Surrogate-model predictions

ML-predicted HSE06 run on bulk 2H-WSe2, Mg on W's site next to interstitial K finished: defect-pair binding energy for Mg_W(0) + K_i(+1) → Mg_W–K_i(+1) = 0.47 eV
surrogate HSE06 run on polar orthorhombic HfO2 (space group Pca21), complex of a B_Hf substitution and substitutional S on the O sublattice finished: fixed-charge binding energy for B_Hf(+1) + S_O(+6) → B_Hf–S_O(+7) = 4.92 eV